Estimated by a model fitted to DFT

| Compound | Symmetry | System | Theory | Result |
|---|---|---|---|---|
| wurtzite ZnO | P63mc | C on O's site next to interstitial Li | ML-estimated hybrid DFT (HSE06) | Eb for EF at the CBM (isolated defects minus complex) 0.82 eV |
| zinc-blende ZnSe | F-43m | Hf on Zn's site next to P on Zn's site | ML-hybrid DFT (HSE06) | Eb for neutral pair from neutral constituents (isolated defects minus complex) 1.1 eV |
| Hf1 O4 Zr1 | Pc, #7 | Be_{Hf}–Ta_{Zr} pair, ordered alloy phase | ML-predicted hybrid DFT (HSE06) | Eb for Be_{Hf}¹⁻ + Ta_{Zr}¹⁺ ⇌ (Be_{Hf}-Ta_{Zr})⁰ (isolated defects minus complex) 0.43 eV |
| InGaZnO4 | P2/m | Hf on Ga's site next to Mg on Ga's site, an ordered alloy | ML-predicted hybrid DFT (HSE06) | Eb for Hf_{Ga}¹⁺ + Mg_{Ga}¹⁻ ⇌ (Hf_{Ga}-Mg_{Ga})⁰ (isolated defects minus complex) 0.5 eV |
| Hf1 O4 Si1 | I4₁/amd, #141 | Si_{Hf}–Zn_{Si} pair | ML-hybrid DFT (HSE06) | Eb for Si_{Hf}²⁻ + Zn_{Si}²⁻ ⇌ (Si_{Hf}-Zn_{Si})⁴⁻ (isolated defects minus complex) -0.85 eV |
| theta-Al₂O₃ | - | Mn_{Al}–Sn_{Al} pair | surrogate hybrid DFT (HSE06) | Eb for neutral pair from neutral constituents (isolated defects minus complex) 2.69 eV |
| alpha-quartz SiO₂ | - | Ga_{O}–Liᵢ pair | surrogate hybrid DFT (HSE06) | Eb for Ga_{O}¹⁻ + Liᵢ¹⁺ ⇌ (Ga_{O}-Liᵢ)⁰ (isolated defects minus complex) 1.81 eV |
| diamond-cubic Ge | Fd-3m, #227 | complex formed by nitrogen in an interstitial position and vanadium in an interstitial position | ML-predicted hybrid DFT (HSE06) | Eb for EF at the CBM (isolated defects minus complex) 1.7 eV |
| wurtzite GaN | P6₃mc, #186 | Cd_{Ga}–Zr_{Ga} pair | ML-hybrid DFT (HSE06) | Eb for EF at the CBM (isolated defects minus complex) 0.57 eV |
| monoclinic HfO₂ | P2₁/c, #14 | Zr_{Hf}–Feᵢ pair | ML-hybrid DFT (HSE06) | Eb for Zr_{Hf}⁰ + Feᵢ³⁺ ⇌ (Zr_{Hf}-Feᵢ)³⁺ (isolated defects minus complex) 0.04 eV |
| β-Ga₂O₃ | - | Hf_{Ga}–Kᵢ pair | ML-hybrid DFT (HSE06) | Eb for EF at midgap (isolated defects minus complex) -0.34 eV |
| cubic BAs | - | Ag_{B}–Fe_{B} pair | ML-predicted hybrid DFT (HSE06) | Eb for Ag_{B}⁰ + Fe_{B}¹⁻ ⇌ (Ag_{B}-Fe_{B})¹⁻ (isolated defects minus complex) 0.63 eV |